Rough figures, taken from calculations and perturbed at random

{"compound": "HfO2", "space_group": "Pca21", "system": "Ti on the Hf sublattice in the first coordination shell of the V_O defect", "method": "approximate HSE06", "fixed-charge binding energy (q = +1) [eV]": 0.98}